Surrogate-model predictions

Calculations on iodine substituting for oxygen paired with lutetium substituting for hafnium in m-HfO2 with ML-estimated HSE06 (remark: shallow levels aren't counted) yield a +6/+4 thermodynamic level below the CBM of 5.23 eV.
Calculations on C on the In sublattice in the first coordination shell of a single Ta atom replacing In in CuAu-I ordered InGaAs2 (an ordered alloy) with ML-estimated HSE06 (remark: shallow levels aren't counted) yield a (+2/+1) level measured from the valence band maximum of 0.36 eV.